Estimated by a model fitted to DFT

According to ML-r2SCAN+rVV10, LiC(101) deposited on La2O2S(01-11) has an interface separation energy of 0.96 J m⁻².
At the ML-r2SCAN+rVV10 level, Ir(111) on Sr-ended SrZrO3(010) (orthorhombic perovskite structure) (remark: this method failed a lab check: a work of adhesion's change between two substrates) shows a work of interfacial separation per unit area of 1.11 J m⁻².
According to ML-r2SCAN+rVV10, tetragonal HfO2(001) deposited on Ga3PO7(11-20) has an interface separation energy of 1.81 J m⁻².
At the ML-r2SCAN+rVV10 level, InP(111)B deposited on Na2Se(111) shows an interface separation energy of 0.7 J m⁻².
According to ML-r2SCAN+rVV10, a Ga(010)/V-terminated VB2(0001) stack (remark: this method has passed no lab check, and failed one on pairs that react) has a work of interfacial separation per unit area of 3.99 J m⁻².
According to ML-r2SCAN+rVV10, an Au(001)/ZrSi(210) stack (remark: this method has passed no lab check, and failed one on pairs that react) has a work of interfacial separation per unit area of 2.68 J m⁻².
According to ML-r2SCAN+rVV10, HfH2(101) deposited on SrCaSn(001) (remark: this method failed a lab check: work of separation) has an interface separation energy of 1.13 J m⁻².
According to ML-r2SCAN+rVV10, Os(0001) deposited on AlAs(100) (remark: this method failed a lab check: work of separation) has an interface separation energy of 3.01 J m⁻².
According to ML-r2SCAN+rVV10, ZnSe(100) deposited on LiF(100) has an interface separation energy of 0.37 J m⁻².
According to ML-r2SCAN+rVV10, CaZnF4(101) deposited on tetragonal ZrO2(001) has an interface separation energy of 1.33 J m⁻².
At the ML-r2SCAN+rVV10 level, Pm-3m FeRh(110) on P4/mmm MnGa(001) shows an interface separation energy of 3.94 J m⁻².
According to ML-r2SCAN+rVV10, monoclinic BiVO4(010) deposited on CuCl(100) has an interface separation energy of 0.74 J m⁻².
According to ML-r2SCAN+rVV10, P42/mnm SnO2(110) on P63/mmc InSe(0001) has an interface separation energy of 0.33 J m⁻².
At the ML-r2SCAN+rVV10 level, Na(100) deposited on SnO(001) (remark: this method failed a lab check: work of separation) shows an interface separation energy of 0.31 J m⁻².
According to ML-r2SCAN+rVV10, Ti3AlC(100) deposited on Na3P(0001) (remark: this method failed a lab check: work of separation) has an interface separation energy of 0.88 J m⁻².
At the ML-r2SCAN+rVV10 level, Pm-3m NiAl(110) on R-3m HgIn(01-12) shows an interface separation energy of 1.69 J m⁻².
At the ML-r2SCAN+rVV10 level, AuSn(10-10) deposited on MgO(100) (remark: this method failed a lab check: work of separation) shows an interface separation energy of 0.41 J m⁻².
At the ML-r2SCAN+rVV10 level, MoSi2(001) deposited on V2O5(001) (remark: this method failed a lab check: work of separation) shows an interface separation energy of 1.89 J m⁻².
According to ML-r2SCAN+rVV10, a Ca(111)/BaO-terminated BaZrO3(001) stack (remark: this method failed a lab check: a work of adhesion's change between two substrates) has a work of interfacial separation per unit area of 0.85 J m⁻².
At the ML-r2SCAN+rVV10 level, K2SnCl6(110) deposited on GdScO3(001) shows an interface separation energy of 1.15 J m⁻².
At the ML-r2SCAN+rVV10 level, hexagonal MoTe2(0001) deposited on Ge2Sb2Te5(0001) shows an interface separation energy of 0.26 J m⁻².
At the ML-r2SCAN+rVV10 level, Yb(111) deposited on TiRu(100) shows an interface separation energy of 3.02 J m⁻².
According to ML-r2SCAN+rVV10, VIr3(111) deposited on Cr3C(010) has an interface separation energy of 6.36 J m⁻².
According to ML-r2SCAN+rVV10, Ni3Si(100) deposited on FeS2(100) (remark: this method failed a lab check: work of separation) has an interface separation energy of 2.97 J m⁻².
According to ML-r2SCAN+rVV10, HfIr3(100) deposited on HoMg(100) has an interface separation energy of 4.75 J m⁻².
According to ML-r2SCAN+rVV10, Pbcn W2C(010) on P-3m1 CaI2(0001) (remark: this method failed a lab check: work of separation) has an interface separation energy of 0.48 J m⁻².
According to ML-r2SCAN+rVV10, Cu(111) deposited on Mo3B2(100) has an interface separation energy of 4.01 J m⁻².
According to ML-r2SCAN+rVV10, Al(100) deposited on MnBi(10-10) has an interface separation energy of 1.13 J m⁻².
According to ML-r2SCAN+rVV10, Re(0001) deposited on NaBr(110) (remark: this method failed a lab check: work of separation) has an interface separation energy of 0.57 J m⁻².
According to ML-r2SCAN+rVV10, Ir(001) on CaSnO3(001) (orthorhombic perovskite structure) (remark: this method failed a lab check: a work of adhesion's change between two substrates) has a work of interfacial separation per unit area of 2.24 J m⁻².
According to ML-r2SCAN+rVV10, PdGa(111) deposited on Pt(111) has an interface separation energy of 3.42 J m⁻².
At the ML-r2SCAN+rVV10 level, Hf2Si(101) deposited on Na(100) shows an interface separation energy of 1.03 J m⁻².